{"compound": "CaNiGe3", "space_group": "I4mm", "system": "(112) surface", "method": "ML-r²SCAN", "specific surface energy [J m⁻²]": 0.84}
{"compound": "interface of In0.1875Ga0.8125As with InP, pseudomorphic on AlAs0.125Sb0.875(001)", "method": "ML-HSE06 with spin–orbit coupling", "remark": "this method failed a lab check", "CBM of InP relative to In0.1875Ga0.8125As [eV]": 0.35}
{"compound": "amorphous Ga3Se93Te4", "method": "ML-r2SCAN+rVV10", "remark": "a learned potential made the glass", "energy of formation ΔEf [eV per atom]": 0.06}
{"compound": "Ti6Cd3W2N11", "space_group": "Pmn21", "method": "ML-r²SCAN", "bulk modulus K [GPa]": 223}
{"compound": "Li2 Se2 Sn1 Te1", "space_group": "Imm2, No. 44", "system": "(010) surface", "method": "an ML model of the study of adsorption in HSE06 (starting from r2SCAN's structures)", "Ead of H using HSE06 [eV]": 0.84}
{"compound": "S2 Te1 Tm2", "space_group": "Pbcn, No. 60", "method": "ML-r2SCAN+rVV10", "isotopically pure average lattice thermal conductivity at room temperature (r2SCAN, BTE) [W/m·K]": 2.91}
{"compound": "Dy1 Fe6 Ge6", "space_group": "Cmcm, No. 63", "system": "(111) surface", "method": "ML-RPBE", "adsorption energy of atomic hydrogen at the GGA-RPBE level [eV]": -0.47}
{"compound": "RbGdCoWO6", "space_group": "P-1", "method": "ML-r2SCAN+U", "remark": "without LO-TO splitting", "highest phonon wavenumber at q = 0 (without LO–TO splitting) [cm⁻¹]": 845}